Estimated by a model fitted to DFT

{"formula": "I4/mcm Co2B(101) on Fm-3m Ca(111)", "xc": "ML-r2SCAN+rVV10", "work of separation [J/m²]": 2.69}
{"formula": "α-W (110) on AlInP2 (001) [zincblende (100)]", "xc": "ML-r2SCAN+rVV10", "remark": "this method failed a lab check: work of separation", "work of separation [J/m²]": 2.75}
{"formula": "Ti3AlC (110) on ThNi2 (10-10)", "xc": "ML-r2SCAN+rVV10", "work of separation [J/m²]": 5.35}
{"formula": "Ni (100) on MgH2 (101)", "xc": "ML-r2SCAN+rVV10", "remark": "this method failed a lab check: work of separation", "work of separation [J/m²]": 2.52}
{"formula": "NbTe2 (20-1) on Ho (0001)", "xc": "ML-r2SCAN+rVV10", "work of separation [J/m²]": 2.08}
{"formula": "F-43m CdS(100) on Fd-3m MgAl2O4(100)", "xc": "ML-r2SCAN+rVV10", "work of separation [J/m²]": 2.07}
{"formula": "MgAu (110) on Nb2AlC (10-10)", "xc": "ML-r2SCAN+rVV10", "work of separation [J/m²]": 2.04}
{"formula": "I4/mmm Sr4As2O(101) on Fm-3m Na2Se(111)", "xc": "ML-r2SCAN+rVV10", "work of separation [J/m²]": 0.63}
{"formula": "P-62m TaN(11-20) on I4/mmm Sr3Ti2O7(001)", "xc": "ML-r2SCAN+rVV10", "remark": "this method failed a lab check: work of separation", "work of separation [J/m²]": 0.82}
{"formula": "SbI3 (10-11) on AgYTe2 (001)", "xc": "ML-r2SCAN+rVV10", "work of separation [J/m²]": 0.32}
{"formula": "PbSe (111) on hexagonal Si3N4 (10-10)", "xc": "ML-r2SCAN+rVV10", "work of separation [J/m²]": 1.64}
{"formula": "YZn (110) on Sb2Te2Se (0001)", "xc": "ML-r2SCAN+rVV10", "remark": "this method failed a lab check: work of separation", "work of separation [J/m²]": 1.69}
{"formula": "Ca2V2O7 (101) on AgScO2 (01-12)", "xc": "ML-r2SCAN+rVV10", "work of separation [J/m²]": 0.71}
{"formula": "Pd (111) on Nb2Se9 (010)", "xc": "ML-r2SCAN+rVV10", "remark": "this method failed a lab check: work of separation", "work of separation [J/m²]": 1.83}
{"formula": "Mg (10-10) on PrCd (111)", "xc": "ML-r2SCAN+rVV10", "work of separation [J/m²]": 1.53}
{"formula": "Zr3Si (110) on Sr3V2O8 (01-12)", "xc": "ML-r2SCAN+rVV10", "remark": "this method failed a lab check: work of separation", "work of separation [J/m²]": 1.8}
{"formula": "HfPdSn (110) on rhombohedral InSe (0001)", "xc": "ML-r2SCAN+rVV10", "work of separation [J/m²]": 0.82}
{"formula": "Cu (111) on SiSe2 (010)", "xc": "ML-r2SCAN+rVV10", "remark": "this method failed a lab check: work of separation", "work of separation [J/m²]": 0.48}
{"formula": "TbHg (110) on CrB4 (001)", "xc": "ML-r2SCAN+rVV10", "work of separation [J/m²]": 3.04}
{"formula": "IrSi (101) on Si (100)", "xc": "ML-r2SCAN+rVV10", "remark": "this method failed a lab check: work of separation", "work of separation [J/m²]": 2.66}
{"formula": "ZrGe (001) on NiSb2 (010)", "xc": "ML-r2SCAN+rVV10", "work of separation [J/m²]": 1.45}
{"formula": "I-42d CuBS2(101) on Fd-3m C(111)", "xc": "ML-r2SCAN+rVV10", "work of separation [J/m²]": 2.48}
{"formula": "VTc (100) on Bi2Te3 (0001)", "xc": "ML-r2SCAN+rVV10", "remark": "this method failed a lab check: work of separation", "work of separation [J/m²]": 2.29}
{"formula": "Cr3C2 (001) on Au (100)", "xc": "ML-r2SCAN+rVV10", "work of separation [J/m²]": 3.34}